Approximate values: calculated results with some random noise added.

Here the work of separation for a film of hexagonal silicon nitride (10-10) on tin selenide (010) (Cmcm) is given by approximate r2SCAN+rVV10 as about 1.28 J m-2.
In this work, the work of separation for a film of orthorhombic niobium monoboride (010) on tetragonal platinum(II) sulfide (101) (remark: this method failed a lab check: work of separation) at the approximate r2SCAN+rVV10 level is 3.8 J m-2.
Question: For a film of hexagonal Pd2Ge(10-11) on cubic TiW(110) [bcc (110)], what is the work of separation in approximate r2SCAN+rVV10? Answer: about 3.4 J m-2.
The approximate r2SCAN+rVV10 result for the work of separation of lanthanum(111) on top of strontium oxide (110) (remark: this method failed its lab check) is 1.4 J m-2.
Using approximate r2SCAN+rVV10, we find that the work of separation for a film of orthorhombic scandium digermanide (010) on tetragonal CuMnAs(001) is 3.42 J m-2.
Property: work of separation; system: ruthenium(0001) on top of zinc gallate (001) (remark: this method failed a lab check: a work of adhesion's change between two substrates); approximate r2SCAN+rVV10 value: about 1.4 J m-2.
In the case of R-3c GaBO3(10-14) on C2/c SrGeO3(10-1), the work of separation from approximate r2SCAN+rVV10 is 1.0 J m-2.
The approximate r2SCAN+rVV10 value of the work of separation for platinum(111) on top of corundum-structured gallium oxide (11−20) (remark: this method failed a lab check: a work of adhesion's change between two substrates) is about 0.97 J m-2.
In the approximate r2SCAN+rVV10 description of a film of hexagonal niobium nitride (10-10) on cubic zirconium nitride (100), the work of separation is about 1.5 J m-2.
The short answer is that the approximate r2SCAN+rVV10 work of separation for P-31m BaSb2O6(11-20) on Fm-3m LiI(100) is about 0.8 J m-2.
What does approximate r2SCAN+rVV10 give for the work of separation of a film of tetragonal barium titanate (100) on tetragonal BST50(110) [perovskite (100)]? 2.6 J m-2.
[approximate r2SCAN+rVV10] The work of separation for a film of tetragonal strontium peroxide (001) on c-BN(110) is 0.8 J m-2.
Q: What is the approximate r2SCAN+rVV10 work of separation for cobalt(0001) on top of α-cristobalite-structured silica(101) (remark: this method failed a lab check: a work of adhesion's change between two substrates)? A: 0.18 J m-2.
At the approximate r2SCAN+rVV10 level, the work of separation for a film of cubic scandium nitride (100) on cubic magnesium sulfide (100) is about 0.44 J m-2.
For a film of tetragonal zirconia(001) on cubic manganese sulfide (100), the work of separation at the approximate r2SCAN+rVV10 level of theory is 1.20 J m-2.
